Machine-learning estimates, not calculations

4H-silicon carbide in P6₃mc, Fe-P pair (Feᵢ–P_Si); estimated HSE06; E_b for Fermi energy at the valence band edge (isolated defects minus complex): -0.86 eV
monoclinic hafnium oxide, Cr-S pair (Crᵢ–S_O); ML-HSE06; E_b for (S_O-Crᵢ)⁺ formed from S_O⁰ + Crᵢ⁺ (isolated defects minus complex): 0.48 eV